Estimated by a model fitted to DFT

Y2O3 [Ia-3], interstitial P in the +5 charge state, bixbyite
functional: surrogate r2SCAN
migration energy: 2.67 eV

GeO2 [P3121], Co migration by the interstitial mechanism, α-quartz, charge 0
functional: ML-r2SCAN
rate-limiting migration barrier: 0.24 eV